Formula & Method & Remark & Density [g/cm³] \\
\hline
a-Se0.63As0.35Sc0.02 & ML-r2SCAN+rVV10 & a learned potential made the glass & 4.40 \\
amorphous As18W9S73 & ML-r2SCAN+rVV10 & a learned potential made the glass & 3.01 \\
amorphous silicon magnesium oxynitride (Si0.61Mg0.39O0.598N0.675) & ML-r2SCAN+rVV10 & a learned potential made the glass & 2.88 \\
amorphous P5Se83Te12 & ML-r2SCAN+rVV10 & a learned potential made the glass & 4.35 \\
amorphous silicon yttrium oxynitride (Si0.8Y0.2O1.135N0.51) & ML-r2SCAN+rVV10 & a learned potential made the glass & 3.20 \\
amorphous W49Al38Zr13 & ML-r²SCAN & a learned potential made the glass & 11.10 \\
a-Ta0.51Si0.27Zr0.15Zn0.07O2.19 & ML-r2SCAN+rVV10 & a learned potential made the glass & 5.81 \\
a-Al0.63Zr0.33Ta0.04O1.7 & ML-r2SCAN+rVV10 & a learned potential made the glass & 4.35 \\
a-La0.76Al0.17Zr0.07Ox & ML-r2SCAN+rVV10 & a learned potential made the glass & 5.82 \\
amorphous Fe83P17 oxide & ML-r2SCAN+rVV10 & a learned potential made the glass & 4.43 \\
amorphous palladium-germanium (50 at.% Pd and 50 at.% Ge) & ML-r2SCAN+rVV10 & a learned potential made the glass & 7.54 \\
amorphous indium tungsten oxide (W/(In+W) = 0.21) & ML-r2SCAN+rVV10 & a learned potential made the glass & 6.97 \\
amorphous Ta72W16N12 & ML-r²SCAN & a learned potential made the glass & 15.99 \\
a-Se0.85Ge0.1Ga0.05 & ML-r2SCAN+rVV10 & a learned potential made the glass & 4.25 \\
a-Zr0.88Ba0.12Ox & ML-r2SCAN+rVV10 & a learned potential made the glass & 5.42 \\
amorphous Ge49Zn27N17Sn7 oxide & ML-r2SCAN+rVV10 & a learned potential made the glass & 4.60 \\